Be$_{2}$Re$_{2}$SiN$_{3}$ in Cm, (010) surface plane / an ML model of the study of adsorption in HSE06 (starting from r²SCAN's structures) / ΔE_H* (HSE06): -1.12 eV
BaCa$_{2}$BiP in Cc / ML-r²SCAN+rVV10 / shear elastic modulus: 17.0 GPa
La5Te6 in C2/m / ML-r²SCAN+rVV10 / ω$_{p}$: 3.25 eV
Sr$_{18}$Si$_{5}$C$_{10}$ in Immm / ML-r2SCAN meta-GGA / ω$_{p}$: 1.21 eV
YLaO$_{3}$ in P6$_{3}$cm, (10$\bar{1}$0) surface plane, from the bulk band edges / ML-HSE06 hybrid DFT / ionization potential: 5.36 eV
InGa$_{5}$N$_{4}$ in P3m1 / ML-r²SCAN, from the Fermi surface / average plasma frequency: 4.05 eV
Ca$_{2}$BeSb$_{2}$ in Ibam, (100) surface plane / ML-r²SCAN+rVV10 / ionization potential: 3.48 eV
K$_{4}$ScIF$_{12}$ in I4/mcm / ML-r2SCAN meta-GGA / m$_{h}$: 22.6 m_0
La$_{2}$In$_{3}$AlN$_{6}$ in P1 / ML-DFT (PBEsol) / static dielectric constant ε$_{0}$: 20.7
Rb3ZnCl5 in I4/mcm, (100) surface / ML-r2SCAN meta-GGA / ionization potential: 6.08 eV
NaCd2InS4 in I-42m / ML-HSE06 hybrid DFT / predicted energy band gap: 2.51 eV
Na3Pb2USe6 in C2/m, U vacancy migration, ion charge: 1, path: the easiest / ML-r²SCAN on a learned potential's paths / diffusion energy barrier: 1.88 eV
CsSm$_{2}$AgSe$_{4}$ in Cmcm / ML-r2SCAN meta-GGA / K$_{0}$: 44.4 GPa
GaAsSb (Sb fraction 0.1875)/In$_{0.0625}$Al$_{0.9375}$Sb$_{0.1875}$P$_{0.8125}$ heterojunction, coherently strained to (110)-oriented GaAs / ML-HSE06 + spin-orbit coupling (remark: this method failed a lab check) / conduction band lineup (In$_{0.0625}$Al$_{0.9375}$Sb$_{0.1875}$P$_{0.8125}$ measured from GaAs$_{0.8125}$Sb$_{0.1875}$): -0.13 eV
Ca3CdHg2F12 in Cmmm / ML-HSE06 hybrid DFT / high-frequency relative permittivity: 2.41
amorphous phosphorus magnesium oxynitride (Mg/(P+Mg) = 0.13, N/(N+O) = 0.5) / ML-r2SCAN meta-GGA (remark: a learned potential made the glass) / total dielectric constant (electronic + ionic): 6.91
Fe(110) on Ta2O5(111) (B-type pentoxide structure) / ML-r²SCAN+rVV10 (remark: this method failed a lab check) / work of separation: 1.63 J/m2
Be$_{3}$Pt on top of a-HfSiO$_{4}$ / ML-r2SCAN meta-GGA (remark: a learned potential made the glass; this method failed a lab check) / gate electrode EWF: 4.10 eV
BP (001)–Hf$_{2}$Ga$_{3}$ interface / ML-r2SCAN meta-GGA / interface energy: 1.26 J/m2
InTa$_{3}$N$_{6}$ in Ia$\bar{3}$ / ML-r2SCAN meta-GGA / shear elastic modulus: 108 GPa
CaRu$_{4}$As$_{12}$ in Im$\bar{3}$ / ML-r2SCAN meta-GGA / predicted energy band gap: 0.00 eV
Pnnm RuP2(101) on P-3m1 La2O3(0001) / ML-r²SCAN+rVV10 with HSE06 band edges / valence band lineup (RuP$_{2}$ measured from La$_{2}$O$_{3}$): 2.39 eV
NaLiAc$_{2}$Te$_{2}$O$_{2}$ in C2 / ML-HSE06 hybrid DFT / predicted energy band gap: 3.10 eV
InP (100)–PdCu$_{3}$ interface / ML-r²SCAN with HSE06 band edges (remark: this method failed a lab check) / barrier height Φ$_{Bn}$: 0.38 eV
InGaSb (In fraction 0.0625)/In$_{0.4375}$Al$_{0.5625}$As$_{0.3125}$Sb$_{0.6875}$ heterojunction, coherently strained to (001)-oriented In$_{0.9625}$Ga$_{0.0375}$P / ML-HSE06 + spin-orbit coupling (remark: this method failed a lab check) / valence band lineup (In$_{0.0625}$Ga$_{0.9375}$Sb measured from In$_{0.4375}$Al$_{0.5625}$As$_{0.3125}$Sb$_{0.6875}$): 0.41 eV
Ca$_{2}$Ti$_{7}$O$_{16}$ in P$\bar{4}$b2, Ti interstitial (Ti$_{\mathrm{i}}$), in the growth that favours it most / ML-r²SCAN with HSE06 band edges (remark: further charges may be stable) / defect formation energy at mid-gap: -2.72 eV
Sc$_{2}$SnS$_{5}$ in Pbam, substitutional Hf impurity at the Sn site (HfSn) / ML-DD-RSH-CAM (remark: further charges may be stable) / acceptor level (0/−) above E$_{v}$: 1.53 eV
Zn2MnV3O8 in C2/m / ML-HSE06 hybrid DFT / predicted energy band gap: 1.68 eV
Sr3Cd on amorphous Al2O3 with 7 O/nm² between them / ML-r2SCAN meta-GGA (remark: a learned potential made the glass; this method failed a lab check) / gate electrode EWF: 3.34 eV
NaYHg$_{2}$Te$_{4}$ in P$\bar{3}$m1, (01$\bar{1}$2) surface plane / ML-r²SCAN+rVV10 / ionization potential: 5.17 eV
cubic Cs$_{2}$PbCl$_{6}$ (110) grown on cubic PtP$_{2}$ (100) / ML-r²SCAN+rVV10 (remark: this method failed a lab check) / work of separation: 0.84 J/m2
Cs$_{3}$Gd$_{2}$I$_{9}$ in P6$_{3}$/mmc / ML-r²SCAN+rVV10 / CBM effective mass: 8.3 m_0